Nb5CoGa2 in I4/mcm was studied in ML-r²SCAN, where its estimated band gap equals 0.0 eV. Within ML-r2SCAN+U, a (110)-oriented surface of Mo1 Ni6 O8 in Fm$\bar{3}$m, cubic (from the bulk band edges) is found to have a VBM depth below vacuum of 4.9 eV. Within ML-r2SCAN+rVV10, amorphous C70Zr30 oxide (remark: a learned potential made the glass) is found to have a material density of 3.6 g/cc. Within an ML model of a dielectric-dependent hybrid + spin-orbit coupling, K$_{0.5}$Na$_{0.5}$Ta$_{0.5}$Nb$_{0.5}$O$_{3}$/LaGaO$_{3}$ on YGaO$_{3}$(001) (remark: this method failed a lab check) is found to have a valence band offset (first layer relative to the second layer) of 0.0 eV. Within ML-r²SCAN, Mg9 S8 in Pbca, orthorhombic is found to have a formation enthalpy of -1.5 eV atom⁻¹. Within ML-r²SCAN, glassy HfO$_{2}$-doped SiO$_{2}$ (24 mol% HfO$_{2}$) (remark: a learned potential made the glass) is found to have a total dielectric constant (electronic + ionic) of 5.7. K on Ba's site in Ba2Sn3O8 in C2/m (in the growth that favours it most) was studied in ML-r2SCAN with HSE06 band edges (remark: further charges may be stable), where its ΔH$_{f}$ (E$_{F}$ = E$_{VBM}$ + E$_{g}$/2) equals 0.7 eV. Al1 As2 Ga1 Si2 in Pmn2$_{1}$, orthorhombic was studied in ML-r2SCAN+rVV10, where its bulk modulus B equals 83 GPa. CaAg2O6 in P42/mnm was studied in ML-r²SCAN, where its formation enthalpy equals -0.6 eV atom⁻¹. amorphous Si57Nb43 oxide was studied in ML-r2SCAN+rVV10 (remark: a learned potential made the glass), where its elastic modulus equals 58 GPa. A (010)-oriented surface of Al1 O6 Rh1 Ti2 in Cm, monoclinic was studied in ML-r²SCAN, where its VBM depth below vacuum equals 4.8 eV. Within ML-r2SCAN+U, Mo1 O4 Sr1 in P2$_{1}$/c, monoclinic is found to have an estimated band gap of 4.7 eV.